Values estimated by a neural network for possibly hypothetical materials

Task: estimate the ML-r2SCAN meta-GGA result for amorphous SiO2/HfO2 with an oxide layer of 50% Ba and 50% Th (remark: a learned potential made the glass; this method failed a lab check; the HfO2 is largely crystalline).
Answer: ΔV_T -0.94 V